# Approximate values from a learned model for real and hypothetical materials (not first-principles results)

[ML-r²SCAN+U] Tl2CuNiF6 [I4/mmm]: predicted energy band gap = 1.7 eV
[ML-DFT-r2SCAN] Li4Co4TeIrPt2 [P21/m]: predicted energy band gap = 0.0 eV
[ML-r²SCAN+rVV10] Na6Pr2S3O3 [P1] (remark: 4f levels left out): predicted energy band gap = 3.2 eV
[ML-r²SCANh] B3N3H3F3 [R-3c]: predicted energy band gap = 6.7 eV